Machine-learning estimates for real and hypothetical materials (not simulated directly):

We ran ML-r²SCAN on Cr$_{5}$Zn$_{4}$TiPu$_{2}$ (P3m1, #156) and found that its lowest plasma frequency is 1.01 eV.
When monoclinic AgSnO5Pa (C2/c, No. 15) is calculated with ML-r²SCAN, the electron polaron mass is 2.71 m_e.
We ran ML-r²SCAN on Ga$_{2}$ZnCuCa (Imm2, #44) and found that its reflectance (450 nm) is 57.0 %.
When Hg2Zn4O9 (P-3c1) is calculated with ML-r²SCAN, the hole polaron mass is 3.18 m_e.
We ran ML-r²SCAN on Na2LaO2F (Pmmn) and found that its distance to the next valence band is 0.018 eV.
When Mg$_{5}$Cs$_{6}$As$_{4}$S$_{2}$ (Ibam, #72) is calculated with ML-HSE06+D3, the predicted band gap with spin-orbit coupling is 2.08 eV.
We ran ML-r2SCAN+U on Mn$_{3}$NiAc$_{4}$O$_{12}$ (P4/mnc, #128) and found that its elastic constant (C13) is 120 GPa.
We ran ML-r2SCAN shifted to the HSE06 gap on AlB3C3 (R-3c) and found that its refractive index at 589 nm (along c) is 3.20.